These calculated values have been blurred a little, so none is exact

{"formula": "4H-SiC", "case": "Al on the Si sublattice paired with the Si vacancy at nearest-neighbour distance", "xc": "approximate HSE06", "remark": "Al_Si–v_Si can rearrange into a lower defect; v_Si can rearrange into a lower defect", "energy gain upon Al_Si(-1) + v_Si(-1) → Al_Si–v_Si(-2) [eV]": -0.27}
{"formula": "monoclinic ZrO2", "sg": "P21/c", "case": "C_O substitution paired with a hydrogen atom at an interstitial site", "xc": "approximate HSE06", "location of ε(+1/-1) above the valence band edge [eV]": 2.71}
{"formula": "α-Al2O3", "case": "first-neighbour pair formed by N occupying one O site and a single Ge atom replacing Al", "xc": "approximate HSE06", "binding energy (positive if they attract) (between neutral defects) [eV]": 4.22}
{"formula": "bulk 2H-WSe2", "case": "N_Se-V_W complex", "xc": "approximate HSE06", "binding energy (positive if they attract) (N_Se(-1) + v_W(-2) → N_Se–v_W(-3)) [eV]": -0.74}
{"formula": "rutile SnO2", "case": "N at a site normally held by O and a single Ga atom replacing Sn on neighbouring sites", "xc": "approximate HSE06", "pair binding energy (Ga_Sn(-1) + N_O(0) → Ga_Sn–N_O(-1)) [eV]": -0.08}
{"formula": "alpha-quartz SiO2", "sg": "P3221", "case": "single O vacancy paired with Mg occupying one Si site at nearest-neighbour distance", "xc": "approximate HSE06", "energy released by the reaction Mg_Si(-1) + v_O(0) → Mg_Si–v_O(-1) [eV]": 2.9}
{"formula": "HfZrO4", "sg": "Pc", "case": "single La atom replacing Zr and La on the Hf sublattice on neighbouring sites, an ordered alloy", "xc": "approximate HSE06", "remark": "the host may rearrange around La_Hf–La_Zr(+2); the host may rearrange around La_Hf(+2); the host may rearrange around La_Zr(+2)", "binding energy (Fermi level at the host's own trapped hole's level) [eV]": 0.15}
{"formula": "ZnSe", "case": "+2 state of Fe on interstitial sites, zinc-blende, unpaired electrons: 4", "xc": "approximate r2SCAN", "energy barrier for diffusion (excluding formation) (in all three dimensions) [eV]": 0.6}
{"formula": "monoclinic Ga2O3", "case": "C_O-Fe_Ga complex", "xc": "approximate HSE06", "transition level for -1/-2 relative to the VBM [eV]": 4.21}
{"formula": "wurtzite GaN", "case": "Al_Ga-Mn_Ga pair", "xc": "approximate HSE06", "fixed-charge binding energy (q = 0) [eV]": 0.5}
{"formula": "2H-MoS2", "case": "F_S-F_S pair", "xc": "approximate HSE06", "remark": "F_S–F_S(+2) has its parts in two layers", "position of the +2/+1 level above the VBM [eV]": 0.46}
{"formula": "ZnS", "sg": "F-43m", "case": "+3 state of interstitial Al, zinc-blende", "xc": "approximate r2SCAN", "remark": "In r2SCAN a form with the displaced host atom further from the guest, or the host further rearranged, lies up to 0.3 eV below the lowest compact form", "hopping barrier for long-range diffusion (in all three dimensions) [eV]": 1.32}
{"formula": "zinc-blende BAs", "case": "complex of substitutional Si on the B site and an empty B lattice site at nearest-neighbour separation", "xc": "approximate HSE06", "binding energy (positive if they attract) (Si_B(+1) + v_B(-2) → Si_B–v_B(-1)) [eV]": 1.67}
{"formula": "fluorite CaF2", "case": "W on interstitial sites in charge state +2", "xc": "approximate HSE06", "remark": "4 of the search's elastic bands or relaxations gave no result, which could hide a lower path; r2SCAN's barrier changed by -0.58 eV from the smaller supercell to the larger, so it may not be converged in the cell's size; The program warned of excitonic_instability at the lowest form or on the highest hop, so an electronic state may not be the lowest; At the highest saddle the closed shell isn't the lowest electronic state", "migration barrier (in all three dimensions) [eV]": 3.97}
{"formula": "zinc-blende InP", "case": "Mg-on-In substitution directly beside a vacant In site", "xc": "approximate HSE06", "remark": "Mg_In–v_In(0) can rearrange into a lower defect; the host may rearrange around Mg_In–v_In(0); Mg_In–v_In can rearrange into a lower defect; v_In(0) can rearrange into a lower defect; the host may rearrange around v_In(0); v_In can rearrange into a lower defect", "pair binding energy for a Fermi level at the valence band's top [eV]": 1.84}
{"formula": "wurtzite AlN", "sg": "P63mc", "case": "Hf_Al substitutional defect with Li occupying one Al site as its nearest neighbour", "xc": "approximate HSE06", "position of the 0/-1 level above the VBM [eV]": 1.21}
{"formula": "orthorhombic Si2N2O", "case": "C_N-C_N pair", "xc": "approximate HSE06", "binding energy for C_N(0) + C_N(0) → C_N–C_N(0) [eV]": 0.03}
{"formula": "β-Si3N4", "case": "B_Si-C_Si complex", "xc": "approximate HSE06", "pair binding energy (B_Si(-1) + C_Si(0) → B_Si–C_Si(-1)) [eV]": 0.41}
{"formula": "quartz-type GeO2", "case": "vacancy-assisted F on O sites (with V_O) carrying total charge +1", "xc": "approximate r2SCAN", "kinetic barrier to long-range diffusion (in all three dimensions) [eV]": 3.47}
{"formula": "crystalline InGaZnO4, with Ga and Zn ordered in rows", "case": "In vacancy immediately neighbouring the N_O substitutional defect", "xc": "approximate HSE06", "remark": "N_O–v_In(+2) may not be converged", "binding energy with the Fermi level at mid-gap [eV]": 4.21}
{"formula": "TiO2", "case": "interstitially diffusing P in charge state +5, anatase", "xc": "approximate HSE06", "migration enthalpy (in all three dimensions) [eV]": 2.75}
{"formula": "alpha-SnO", "case": "Ga on the Sn site next to a H_i interstitial", "xc": "approximate HSE06", "complex binding energy, Ga_Sn(-1) + H_i(+1) → Ga_Sn–H_i(0) [eV]": 1.13}
{"formula": "m-HfO2", "case": "substitutional C on the O sublattice paired with Sn replacing a Hf atom", "xc": "approximate HSE06", "remark": "some electrons of C_O–Sn_Hf(-4) may be the host's own", "association energy for C_O(-2) + Sn_Hf(-2) → C_O–Sn_Hf(-4) [eV]": -1.06}
{"formula": "zinc-blende GaAs", "sg": "F-43m", "case": "complex of boron substituting for gallium and tellurium substituting for arsenic", "xc": "approximate HSE06", "neutral complex dissociation energy [eV]": -0.2}
{"formula": "BN", "sg": "F-43m", "case": "nearest-neighbour pair of one C atom in place of a host N atom and the C-on-N substitution", "xc": "approximate HSE06", "binding energy (positive if they attract) (C_N(0) + C_N(+1) → C_N–C_N(+1)) [eV]": 1.09}
{"formula": "zinc-blende AlAs", "case": "aluminum vacancy", "xc": "approximate HSE06", "remark": "v_Al can rearrange into a lower defect", "energy of the -1/-2 transition above the valence band top [eV]": 1.55}
{"formula": "silicon", "case": "first-neighbour pair formed by Au substituting for Si and a single S atom replacing Si", "xc": "approximate HSE06", "energy gain upon Au_Si(0) + S_Si(+1) → Au_Si–S_Si(+1) [eV]": 1.39}
{"formula": "rock-salt MgO", "case": "N_O substitutional defect adjacent to the B-on-Mg substitution", "xc": "approximate HSE06", "binding energy (positive if they attract) (B_Mg(+1) + N_O(-1) → B_Mg–N_O(0)) [eV]": 2.69}
{"formula": "cubic diamond (C)", "case": "nearest-neighbour configuration of N substituting for C and the Ge_C substitutional defect", "xc": "approximate HSE06", "charge-neutral pair binding energy [eV]": 1.44}
{"formula": "HfSiO4", "sg": "I41/amd", "case": "Ge migration by the interstitial mechanism, zircon-type, charge +4", "xc": "approximate HSE06", "remark": "r2SCAN's barrier changed by +0.46 eV from the smaller supercell to the larger, so it may not be converged in the cell's size", "rate-limiting migration barrier (along [0 0 1]) [eV]": 1.63}
{"formula": "wurtzite ZnO", "case": "Mg on Zn's site next to a vacancy of Zn", "xc": "approximate HSE06", "binding energy of the -1 complex [eV]": 0.16}